These calculated values have been blurred a little, so none is exact

red copper oxide (space group Pn-3m), Cl_O–Mg_Cu pair by approximate HSE06 (remark: Cl_O–Mg_Cu can rearrange into a lower defect) => (+2/+1) double donor level above the valence band 0.65 eV
corundum (aluminum(III) oxide), Ge_Al–N_O pair by approximate HSE06 => (+1/0) donor level above the valence band 1.9 eV
tungstenite (tungsten(IV) sulfide) (space group P63/mmc), O_S–V_S pair by approximate HSE06 => (0/−1) acceptor level above the valence band 1.19 eV
monoclinic zirconium(IV) oxide, La_Zr–Nb_Zr pair by approximate HSE06 => (0/−1) acceptor level above the valence band 4.04 eV
cubic Sc2O3 (space group Ia-3), F on O's site next to N on O's site by approximate HSE06 => (+1/0) donor level above the valence band 2.19 eV
rutile SnO2 (space group P42/mnm), F on O's site next to N on O's site by approximate HSE06 (remark: F_O–N_O(+5) may not be converged; the host may rearrange around F_O–N_O(+5)) => (+5/+1) transition level above the valence band 1.18 eV
diamond cubic elemental silicon (space group Fd-3m), As_Si–C_i pair by approximate HSE06 (remark: at or just beyond a band edge in HSE06) => (+2/+1) double donor level above the valence band 0.16 eV
C-type yttrium sesquioxide, Ge_Y–H_i pair by approximate HSE06 (remark: some electrons of Ge_Y–H_i(-4) may be the host's own) => (−2/−4) transition level above the valence band 5.75 eV
indium gallium zinc oxide (space group P2/m), Al_Zn–V_Zn pair, an ordered alloy by approximate HSE06 (remark: the host may rearrange around Al_Zn–v_Zn(+2); a lower state of Al_Zn–v_Zn(+2) may be missing) => (+2/−1) transition level above the valence band 0.61 eV
h-boron nitride, C_N–V_N pair by approximate HSE06 (remark: C_N–v_N(0) has rearranged away from the named sites; C_N–v_N(-1) has rearranged away from the named sites) => (0/−1) acceptor level above the valence band 4.53 eV
ordered Hf0.5Zr0.5O2 (space group Pc), La_Zr–Si_Hf pair, an ordered alloy by approximate HSE06 (remark: the host may rearrange around La_Zr–Si_Hf(+1); the host may rearrange around La_Zr–Si_Hf(+2)) => (+2/+1) double donor level above the valence band 0.55 eV
w-aluminium nitride, Y_Al–Zr_Al pair by approximate HSE06 => (0/−1) acceptor level above the valence band 4.62 eV
beta-Si3N4 (space group P63/m), O on N's site next to O on N's site by approximate HSE06 => (+2/0) transition level above the valence band 2.56 eV
sinoite (disilicon dinitride oxide), Al_Si–P_Si pair by approximate HSE06 => (+1/0) donor level above the valence band 0.21 eV
monoclinic HfO2 (space group P21/c), N on O's site next to Si on Hf's site by approximate HSE06 (remark: N_O–Si_Hf(+5) can rearrange into a lower defect; N_O–Si_Hf(+4) has rearranged away from the named sites) => (+5/+4) transition level above the valence band -0.3 eV
zinc-blende ZnS, V_S by approximate HSE06 => (−1/−2) double acceptor level above the valence band 3.19 eV